According to ML-r2SCAN, Zr4NiN3 (space group #139) has an electron-phonon resistivity at 300 K of 45.3 micro-ohm cm.

At the ML-r2SCAN with HSE06 band edges level, TiH2/6H-SiC (0001) (remark: this method failed a lab check) shows an n-type Schottky barrier height of 0.36 eV.